InBrCl₂(221) surface (space group P4₂/mnm, no. 136) by ML-r2SCAN+rVV10 => ionization potential 7.8 eV
In-Co-Pd-Au compound InCoPd₆Au (space group Pnma, no. 62) by ML-r²SCAN => plasma frequency 4.1 eV
NbH₆SeNCl₂ (space group P1, no. 1) by ML-r2SCAN+rVV10 => hole mass 2.5 m_e
a-Si–Al–Ta–O–N (17.5 at.% Si, 11.1 at.% Al, 7.1 at.% Ta, 54 at.% O and 10.3 at.% N) by ML-HSE (remark: a learned potential made the glass) => estimated gap with tail states 4.0 eV
a-Ti–Zr–O (22.3 at.% Ti, 11 at.% Zr and 66.7 at.% O) by ML-r²SCAN (remark: a learned potential made the glass) => static dielectric constant 29
single-layer Sb₂Te₃ contacted by Ta (100) by ML-r2SCAN+rVV10 => unrelaxed work of separation 4.8 J/m²
Ru-Mn-Sn compound Ru₂MnSn (space group R-3, no. 148) by ML-r²SCAN => plasma frequency 2.6 eV
crystalline WZr on amorphous HfSiO4 by ML-r²SCAN (remark: a learned potential made the glass; this method failed a lab check) => effective work function 4.0 eV
Ba₃TiRu₇O₂₁ (barium titanium ruthenium oxide) (space group R-3, no. 148) by an ML model of an optimally tuned hybrid with spin-orbit coupling => estimated band gap 1.1 eV
Ba4Zr3S10 (space group I4/mmm), (001) surface, from the bulk band edges by ML-r2SCAN+rVV10 => ionization potential 4.4 eV
a-Sn–W–In–O (26 at.% Sn, 3.9 at.% W, 2.6 at.% In and 67.5 at.% O) by ML-r²SCAN (remark: a learned potential made the glass) => static dielectric constant 15
CdBeTe2 (space group Pna21) by ML-r²SCAN => electronic permittivity by r2SCAN 7.2
Al0.625Ga0.375As0.6875P0.3125/AlAs0.375P0.625 on GaP0.9375Sb0.0625(001) by ML-HSE06+SOC (remark: this method failed a lab check) => electron barrier from the first layer into the second -0.3 eV
BaMn3(AsO4)3 (space group Imma), at 300 K by ML-r2SCAN+U => isotopically pure lattice thermal conductivity 3.2 W/(m K)
junction between KNbO₃ and Sr₀.₅Pb₀.₅TiO₃, coherently strained to (001)-oriented BiScO₃ by an ML model of a dielectric-dependent hybrid+SOC (remark: this method failed a lab check) => electron barrier from the first layer into the second 0.5 eV
ZrRu2 on Ge(110) by ML-r²SCAN => interface energy 0.2 J/m²